Machine-learning estimates for materials that may not exist.

Ta₂Rb₃AsS₁₁ in P2₁/c, #14 by ML-hybrid DFT (HSE06) → estimated bandgap energy 2.72 eV